| Crystal | Symmetry | System | Method | Site-exchange energy for two neighboring atoms [eV] |
|---|---|---|---|---|
| Hf$_2$AlGe | P2$_1$/m | Ge–Al antisite pair, charge: 0 | ML-DFT (r2SCAN) | 0.60 |
| Ba$_4$Zr$_3$SnO$_{12}$ | I4mm | Sn–Zr antisite pair, charge: 0 | ML-DFT (r2SCAN) | -0.04 |
| Hf$_2$Pd$_2$In | P4/mbm | In–Pd antisite pair, charge: 0 | ML-DFT (r2SCAN) | 1.66 |
| Li$_3$Fe(BO$_3$)$_2$ | P2$_1$/c | Fe–Li antisite pair, charge: 0 | ML-r2SCAN+U | 1.12 |
| Mg$_2$HgZnS$_4$ | Pmn2$_1$ | Hg–S antisite pair, charge: 0 | ML-r2SCAN+rVV10 | 4.60 |
| Pt$_4$Sn$_{23}$ | P6$_3$/mmc | Sn–Pt antisite pair, charge: 0 | ML-DFT (r2SCAN) | 1.58 |
| La2IrSn2 | C2/m | La and Ir on each other's sites, charge: 0 | ML-DFT (r2SCAN) | 3.13 |
| Hf2MoO6 | P42/mnm | Mo and Hf on each other's sites, charge: 0 | ML-r2SCAN+U | 0.09 |
| YMgCd | P-62m | Mg and Cd on each other's sites, charge: 0 | ML-DFT (r2SCAN) | 0.40 |
| Hf3ZrTi12Pb16S48 | P21 | Ti and Zr on each other's sites, charge: 0 | ML-DFT (r2SCAN) | -0.23 |
| CeNi$_2$ | Fd$\bar{3}$m | Ce–Ni antisite pair, charge: 0 | ML-DFT (r2SCAN) | 1.72 |
| YAgGe | P$\bar{6}$2m | Ag–Ge antisite pair, charge: 0 | ML-DFT (r2SCAN) | 1.62 |
| Rb$_{12}$Cr$_2$Si$_4$Pd$_3$O$_{21}$ | P1 | Si–Pd antisite pair, charge: 0 | ML-DFT (r2SCAN) | 3.99 |
| PuIn6SeS8 | Pm | In and S on each other's sites, charge: 0 | ML-DFT (r2SCAN) | 2.66 |
| Ni$_3$PdSn$_4$ | P2$_1$/m | Ni–Pd antisite pair, charge: 0 | ML-DFT (r2SCAN) | 0.22 |
| zinc metatitanate (ZnTiO$_3$) | R$\bar{3}$ | Zn–Ti antisite pair, charge: 0 | ML-DFT (r2SCAN) | 1.12 |
| Ca$_2$AlGe$_3$ | Pnma | Ge–Ca antisite pair, charge: 0 | ML-DFT (r2SCAN) | 2.71 |
| Hg$_2$SnGeAs$_4$ | I$\bar{4}$ | Ge–Sn antisite pair, charge: 0 | ML-r2SCAN+rVV10 | 0.05 |
| Y$_4$NiIn | F$\bar{4}$3m | Y–Ni antisite pair, charge: 0 | ML-DFT (r2SCAN) | 2.79 |
| ScBe$_2$B$_{12}$ | Fm$\bar{3}$m | Sc–Be antisite pair, charge: 0 | ML-DFT (r2SCAN) | 2.22 |
| Zr$_2$Co$_{21}$P$_6$ | Fm$\bar{3}$m | Co–Zr antisite pair, charge: 0 | ML-DFT (r2SCAN) | 0.89 |
| V$_5$Ga$_3$ | I4/mcm | Ga–V antisite pair, charge: 0 | ML-DFT (r2SCAN) | 1.44 |
| ScRh$_2$Sn | Fm$\bar{3}$m | Sn–Rh antisite pair, charge: 0 | ML-DFT (r2SCAN) | 2.37 |
| Ca$_4$ZnO$_5$ | I4 | Ca–Zn antisite pair, charge: 0 | ML-DFT (r2SCAN) | -0.09 |
| C15 SrPt$_2$ | - | Pt–Sr antisite pair, charge: 0 | ML-DFT (r2SCAN) | 4.35 |
| Y$_5$Pt$_7$Se$_2$ | I4/mmm | Pt–Y antisite pair, charge: 0 | ML-DFT (r2SCAN) | 3.50 |
| Y2Co2Si | C2/c | Y and Si on each other's sites, charge: 0 | ML-DFT (r2SCAN) | 2.70 |
| Zr3Ni7P4 | Pnnm | Ni and Zr on each other's sites, charge: 0 | ML-DFT (r2SCAN) | 2.74 |
| LaFeCoC$_2$ | I$\bar{4}$m2 | La–Co antisite pair, charge: 0 | ML-DFT (r2SCAN) | 6.78 |
| Tm$_3$AlSi$_3$ | C2/m | Al–Si antisite pair, charge: 0 | ML-DFT (r2SCAN) | 0.74 |
| Nb$_3$V$_8$Sb | P3m1 | Nb–V antisite pair, charge: 0 | ML-DFT (r2SCAN) | 0.31 |
| Y$_2$CoO$_5$ | Pnma | Co–Y antisite pair, charge: 0 | ML-r2SCAN+U | 2.71 |